an ML model of the study of adsorption in HSE06+D4 (starting from r²SCAN+rVV10's structures) predicts that a (211)-oriented Fe2Te2S surface (I-4, no. 82) has an energy change on sulfur adsorption using the HSE06 hybrid functional with Grimme's D4 dispersion of 0.1 eV.

ML-HSE predicts that Rb3Y(BO3)2 (Pnnm, no. 58) has an estimated VBM–CBM gap of 4.8 eV.

ML-r²SCAN predicts that the (101) surface of RuAl2 (I4/mmm) has a vacuum work function of 4.3 eV.

ML-r²SCAN+rVV10 gives the ML SnO/MoSi2(110) interface a work per unit area to rigidly separate the interface of 1.3 J m⁻².